# Output of a DFT surrogate

ML-DFT (r2SCAN) run on (-111)-oriented ordered Ca0.75Sr0.25Hf0.75Ti0.25O3 surface (P1, triclinic) finished: surface energy γ = 1.37 J m-2
ML-RPBE run on (121)-oriented SnCoSe2 surface (Pmn21, orthorhombic) finished: surface energy γ = 0.19 J m-2
ML-DFT (r2SCAN) run on (10-10)-oriented CdLa3Te5 surface (P63/mcm, hexagonal) finished: surface energy γ = 0.38 J m-2
ML-DFT (r2SCAN) run on Hf7Mn10 (Cmce), (311) surface finished: surface energy γ = 2.08 J m-2
ML-r²SCAN+rVV10 run on (110)-oriented Ag2AsSe3 surface (Pnma, orthorhombic) finished: surface energy γ = 0.37 J m-2
ML-DFT (r2SCAN) run on (10-11)-oriented CaN6F surface (P63/mmc, hexagonal) finished: surface energy γ = 0.19 J m-2
ML-DFT (r2SCAN) run on (11-2)-oriented RhY2Ge surface (P21/m, monoclinic) finished: surface energy γ = 1.10 J m-2
ML-DFT (r2SCAN) run on SrHf2GeBr12 (P1), (11-1) surface finished: surface energy γ = 0.08 J m-2